To the reader: each result here is what a machine-learned model estimates the named functional would give, not a calculation or measurement. Some random noise has been added.

Density functional theory with ML-predicted r²SCAN puts the work of separation (relaxed, with the impurity staying on whichever surface gives the lower energy) for Mo(110) deposited over a sheet density of 5.9e14 C atoms per cm² on LaOCl(001) (remark: not checked against measurements) at 0.16 J m⁻².
The ML-predicted r²SCAN data give the dopant segregation energy for a substitutional Se atom located at the SiGe(100)/Cr$_{3}$Si (A15) boundary (remark: an idealized interface) as about -2.1 eV.
The ML-predicted HSE06 number for the binding energy (neutral pair from neutral constituents, isolated defects minus complex) of a nearest-neighbor Nbᵢ–Bᵢ pair in theta-Al₂O₃ is 2.89 eV.
The entry for Ta at an interstitial site bound to the N2V complex in diamond-cubic germanium records the ML-predicted HSE06 neutral-interstitial binding energy as about 5.2 eV.
With ML-predicted HSE06, the binding energy (positive if they attract) (between neutral defects) for substitutional Se neighboring substitutional B in Ge is 0.9 eV.
The ML-predicted r²SCAN relaxed separation work (lower of the values for leaving the impurity on the film or on the substrate) for the interface between RuAl(110) and YF$_{3}$(001) containing 8.0e14 P atoms per square centimetre (remark: not checked against measurements) is 0.0 J m⁻².
When interstitial N next to interstitial O in ZB indium phosphide is treated with ML-predicted HSE06, the binding energy (positive if they attract) (between neutral defects) is about 1.4 eV.
In this work, the relaxed work of separation (cost per unit area of detaching the film, with the impurity on the more favourable face) for an overlayer of Cr(110) on C-terminated WC(0001) with N at an areal density of 7.5 nm^-2 at the buried interface (remark: this method has passed no lab check, and failed one on pairs that react) at the ML-predicted r2SCAN+rVV10 level is 4.55 J m⁻².
The work of separation obtained with ML-predicted r2SCAN+rVV10 for Fe(110) deposited over 8.0e14 S atoms per square centimetre on Sn-terminated Zr$_{2}$SnC(0001) (remark: this method has passed no lab check, and failed one on pairs that react) is about 0.52 J m⁻².
If you need the relaxed separation energy per unit area for Cu(111) on B$_{2}$O$_{3}$(01$\bar{1}$1) with S at 5.1 atoms per nm² between them (remark: not checked against measurements), ML-predicted r²SCAN gives 0.1 J m⁻².
Here the impurity-modified work of separation for Nb(110) on MgO(001) with O at an areal density of 2.8 nm^-2 where the two meet (remark: not checked against measurements) is given by ML-predicted r²SCAN as 0.7 J m⁻².
ML-predicted r²SCAN puts the bulk-to-interface transfer energy (dopant energy at the best interface site minus that in the semiconductor) for substitutional In on the Si site at the LaSn$_{3}$ (relaxed from COD 5910073)/Si(110) interface (remark: an idealized interface) at -1.90 eV.
The ML-predicted HSE06 prediction for the association energy (neutral pair from neutral constituents, positive means attraction) of Cl on N's site next to Ga on B's site in h-BN (P63/mmc) is 4.4 eV.
